Estimates for ideal, clean interfaces

When Cmcm ScGe(001) on P63/mmc WSe2(0001) is calculated with estimated r2SCAN+rVV10 (remark: this method failed a lab check: work of separation), the work of separation is 0.51 J/m².

We ran estimated r2SCAN+rVV10 on a F-43m ZnS (111)B/Pmn2₁ Cu₂HgSiS₄ (010) stack and found that its work of separation is 0.62 J/m².

We ran estimated r2SCAN+rVV10 on a P6/mmm TaB₂ (10-11)/I4₁/amd Sn (101) stack and found that its work of separation is 1.6 J/m².

We ran estimated r2SCAN+rVV10 on a P4/mmm TaRu (111)/I4₁/amd HfSiO₄ (110) stack (remark: this method failed a lab check: work of separation) and found that its work of separation is 1.54 J/m².

When a P-62m Pd₂Si (11-21)/F-43m ZnTe (110) stack is calculated with estimated r2SCAN+rVV10 (remark: this method failed a lab check: work of separation), the work of separation is 0.89 J/m².

We ran estimated r2SCAN+rVV10 on a P4/mmm FePt (101)/Pnma Pd₃B (010) stack and found that its work of separation is 2.8 J/m².

When Au(001) on Nb2C(01−11) (anti-CdI2 structure) is calculated with estimated r2SCAN+rVV10 (remark: this method has passed no lab check, and failed one on pairs that react), the work of separation is 3.32 J/m².

When a P6₃/mmc Zn (0001)/Fm-3m Na₂Te (110) stack is calculated with estimated r2SCAN+rVV10 (remark: this method failed a lab check: work of separation), the work of separation is 0.62 J/m².